Estimates for ideal, clean interfaces

estimated r2SCAN+rVV10 gives Sm2O2Se(01-11) on AlN(10-10) an interface separation energy of 1.47 J/m2.
estimated r2SCAN+rVV10 gives TiW(100) [bcc (100)] on Bi4Se3(0001) an interface separation energy of 2.66 J/m2.
estimated r2SCAN+rVV10 gives P4/nmm LaCuOSe(101) on Pnma SrCaGe(001) an interface separation energy of 1.04 J/m2.
estimated r2SCAN+rVV10 predicts that HfMo2(110) on SmSF(001) (remark: this method failed a lab check: work of separation) has an interface separation energy of 2.34 J/m2.
estimated r2SCAN+rVV10 gives bcc W(100) on ZnP2(001) (remark: this method failed a lab check: work of separation) an interface separation energy of 3.27 J/m2.
estimated r2SCAN+rVV10 gives Pnnm CuSe2(001) on P42/nmc ZrO2(100) (remark: this method failed a lab check: work of separation) an interface separation energy of 0.48 J/m2.
estimated r2SCAN+rVV10 gives rhombohedral MoS2(0001) on InSb(100) an interface separation energy of 0.28 J/m2.
estimated r2SCAN+rVV10 predicts that Be(0001)/O-terminated PtCoO2(01−11) (remark: this method has passed no lab check, and failed one on pairs that react) has a work of interfacial separation per unit area of 3.43 J/m2.
estimated r2SCAN+rVV10 predicts that Pm-3m FeCo(110) on Pm-3m HoRh(111) has an interface separation energy of 3.45 J/m2.
estimated r2SCAN+rVV10 gives Ti(0001) on TiB(101) an interface separation energy of 5.57 J/m2.
estimated r2SCAN+rVV10 predicts that VN(100) on rhombohedral BaTiO3(11-20) (remark: this method failed a lab check: work of separation) has an interface separation energy of 1.08 J/m2.
estimated r2SCAN+rVV10 predicts that YB12(111) on La2O2Se(0001) (remark: this method failed a lab check: work of separation) has an interface separation energy of 1.61 J/m2.
estimated r2SCAN+rVV10 predicts that Pt2Si(100) on ScPt(111) has an interface separation energy of 3.16 J/m2.
estimated r2SCAN+rVV10 gives NbC(100) on tetragonal HfO2(101) (remark: this method failed a lab check: work of separation) an interface separation energy of 1.46 J/m2.
estimated r2SCAN+rVV10 predicts that SnSb2Te4(0001) on CaF2(111) has an interface separation energy of 0.19 J/m2.
estimated r2SCAN+rVV10 predicts that IrF3(0001) on ZnPdF6(0001) has an interface separation energy of 2.44 J/m2.
estimated r2SCAN+rVV10 predicts that RbTmS2(0001) on ScAl3C3(0001) has an interface separation energy of 0.44 J/m2.
estimated r2SCAN+rVV10 predicts that CoSn2(101) on YCo5(10-10) has an interface separation energy of 2.86 J/m2.
estimated r2SCAN+rVV10 predicts that Nb5N6(10-10) on Cu(100) has an interface separation energy of 3.39 J/m2.
estimated r2SCAN+rVV10 gives Im-3m Nb(110) on P6/mmm ZrB2(11-20) an interface separation energy of 4.56 J/m2.
estimated r2SCAN+rVV10 gives 1T'-MoTe2(001) on NaTmS2(0001) (remark: this method failed a lab check: work of separation) an interface separation energy of 0.28 J/m2.
estimated r2SCAN+rVV10 gives Y3Ge5(001) on MoN(10-10) an interface separation energy of 2.49 J/m2.
estimated r2SCAN+rVV10 gives Nb2AlC(0001) on AlInP2(112) [zincblende (110)] (remark: this method failed a lab check: work of separation) an interface separation energy of 3.12 J/m2.
estimated r2SCAN+rVV10 predicts that NbP(001) on Mg(10-11) has an interface separation energy of 2.83 J/m2.
estimated r2SCAN+rVV10 gives Hf(0001) on PbZrO3(001) (remark: this method failed a lab check: work of separation) an interface separation energy of 2.24 J/m2.
estimated r2SCAN+rVV10 gives ZrRu(110) on TiO2(112) [I41/amd] (remark: this method failed a lab check: work of separation) an interface separation energy of 2.01 J/m2.
estimated r2SCAN+rVV10 gives Ta2B(001) on AgCuS(010) (remark: this method failed a lab check: work of separation) an interface separation energy of 3.22 J/m2.
estimated r2SCAN+rVV10 gives BeO(11-20) on Hg3S2Cl2(100) an interface separation energy of 0.42 J/m2.
estimated r2SCAN+rVV10 predicts that I4/mmm SrGa4(112) on Pnma TiSi(001) has an interface separation energy of 1.74 J/m2.
estimated r2SCAN+rVV10 gives YZn(100) on cubic SrZrO3(110) (remark: this method failed a lab check: work of separation) an interface separation energy of 2.12 J/m2.
estimated r2SCAN+rVV10 gives P63/mmc Tc(0001) on R-3m PdCoO2(01-15) an interface separation energy of 3.53 J/m2.
estimated r2SCAN+rVV10 gives Mo(110)/CaMoO4(112) (remark: this method failed a lab check: a work of adhesion's change between two substrates) a work of interfacial separation per unit area of 1.38 J/m2.